Estimates, from a fitted model

For each compound: ML-estimated thermionic work function [eV]; ML-estimated bulk modulus [GPa]; ML-estimated melting temperature [K]
C4K2N4PtS2, 4.67 14.1 579
EuSn, 3.22 39.1 1453
B3Ca5 [I4/mcm, No. 140], 2.65 42.2 1374
BrH5N2Na4S, 3.99 18.2 701
La2Lu9Sn3C4, 3.11 89 2120
LuO12, 5.58 18.1 459
Bi2NiO4, 5.15 66 1324
Si0.04Ti3.96, 4.25 107 1870
LiW2, 3.17 171 2066
Cu3O10Sb2Se5, 5.64 43.7 869
FeH5C2SIN6, 4.96 18.1 547
Ca2Ge2Ti, 2.63 62 1606
F3PbRb, 4.61 34.1 893
Al5Ru3, 4.52 185 1958
Mg1.97Zn0.03Si [Fm-3m, No. 225], 4.32 54 1314
SrP6 [Pm-3m], 4.28 31.2 1015